Estimates, from a fitted model

Mo0.05W0.95S2 has an ML-estimated band gap E_g of approximately 1.95 electron volts.
ML-estimated Debye temperature (GaNi2Sb): 501 K
Recall: the ML-estimated bandgap of Al2O18Si6Zn3 is 7.14 eV.
The ML-estimated band gap of Na2OsO3 (room temperature) is 0.58 eV.